Surrogate-model predictions

We ran ML-predicted r2SCAN+rVV10 on P4/mcc NbTe4 (110) on top of I4/m Ti5Se4 (100) and found that its work of separation is 1.06 J m-2.
When P4/mmm CuAu(110) on Fddd TiGe2(010) is calculated with ML-predicted r2SCAN+rVV10, the work of separation is 2.36 J m-2.